# Estimates from a network trained on simulations for known or invented materials (not calculations)

Calculations on NiGdGe3 (#65) with ML-r2SCAN yield a L* of 77.8.
With ML-r2SCAN, we obtain for SbZrSi2 (#156) a L* of 76.5.
Calculations on ZnCuAl4 (#97) with ML-r2SCAN yield a L* of 88.9.
With ML-r2SCAN, we obtain for Pd2CaSr5 (#71) a L* of 82.5.
Calculations on SiRh5Pt2 (Pbam) with ML-r2SCAN yield a L* of 87.8.
Calculations on Bi2Al2O (#123) with ML-r2SCAN yield a L* of 80.3.
With ML-r2SCAN, we obtain for Co3HoGe7 (#12) a L* of 78.6.
Calculations on Ta10Ge6B (#162) with ML-r2SCAN yield a L* of 77.9.
With ML-r2SCAN+rVV10, we obtain for Bi2Ca4P (#139) a L* of 59.0.
Calculations on Ta3Sn2SeS6 (#38) with ML-r2SCAN yield a L* of 67.8.
Calculations on CuRu2Sc (#63) with ML-r2SCAN yield a L* of 83.0.
Calculations on GaZr4N2P (#15) with ML-r2SCAN yield a L* of 78.2.
Calculations on SAlAu11 (C2/m) with ML-r2SCAN yield a L* of 81.7.
With ML-r2SCAN, we obtain for Al4CsTi5 (#123) a L* of 76.6.
Calculations on Ga3IrBa (#221) with ML-r2SCAN yield a L* of 73.5.
Calculations on Ra4SN (Cmce) with ML-r2SCAN yield a L* of 52.6.
Calculations on Zr5AuBi3 (P63/mcm) with ML-r2SCAN yield a L* of 75.6.
With ML-r2SCAN, we obtain for Sc5GaAsPd10 (P-3m1) a L* of 74.0.
Calculations on Zn8BaO4 (#139) with ML-r2SCAN yield a L* of 68.5.
Calculations on Hg2In3Al2Ca3Sr2Ba3 (#146) with ML-r2SCAN yield a L* of 78.5.
With ML-r2SCAN, we obtain for RuAu3Sr2Ge4 (#115) a L* of 78.6.
Calculations on Al3CuY3Ge2 (#148) with ML-r2SCAN yield a L* of 78.3.
With ML-r2SCAN, we obtain for ZnGa5GeIr5 (#146) a L* of 73.6.
Calculations on Ir2Ga4RhSr (#123) with ML-r2SCAN yield a L* of 78.2.
With ML-r2SCAN, we obtain for Ni3Ga2As (Cmmm) a L* of 78.0.
Calculations on YAl2Si2C (P4/nmm) with ML-r2SCAN yield a L* of 77.0.
With ML-r2SCAN, we obtain for ZnRhPt6 (#123) a L* of 87.6.
Calculations on Ca2Co2Ge3 (Cmcm) with ML-r2SCAN yield a L* of 72.8.
With ML-r2SCAN, we obtain for GaZnV (#129) a L* of 81.4.
Calculations on Sr2Rh (Pnma) with ML-r2SCAN yield a L* of 74.6.
Calculations on Sn2AuCu2 (#2) with ML-r2SCAN yield a L* of 87.8.
Calculations on GaTa5 (#65) with ML-r2SCAN yield a L* of 80.0.